Estimates for ideal, clean interfaces

crystal	functional	remark	work of separation [J/m2]
anti-ThCr2Si2-type Gd2BiO2(101)/rhombohedral Sr2NI(0001)	estimated r2SCAN+rVV10	this method failed a lab check: work of separation	0.85
delafossite PtCoO2(0001)/cubic LaRu2(111)	estimated r2SCAN+rVV10	-	4.7
tetragonal MnGa(001)/hexagonal Cr2AlC(0001)	estimated r2SCAN+rVV10	-	4.9
fcc Co(110)/tetragonal Fe2B(101)	estimated r2SCAN+rVV10	-	4.12